Surrogate-model predictions for possibly hypothetical materials

ML-r2SCAN+rVV10 run on Sr3P2O8 (0001)/copper niobium selenide (110) interface, fit 2 (remark: this method failed a lab check) finished: work of separation = 0.68 J/m²
ML-r2SCAN run on Nb3O17Sb3SrZr2 (space group I222) finished: energy of formation = -2.70 eV/atom